Ag2BaF8Ru [P2/m, monoclinic] was studied in ML-r2SCAN, where its hole mass equals 10.2 m_e.